Calculated results with some random noise added

Task: estimate the approximate r²SCAN result for Mn_i migration in Si (q = +1, unpaired electrons: 4).
Answer: migration barrier (in all three dimensions) 0.81 eV

Task: estimate the approximate HSE result for In_i migration in CdTe (q = +1).
Answer: migration barrier (in all three dimensions) 0.68 eV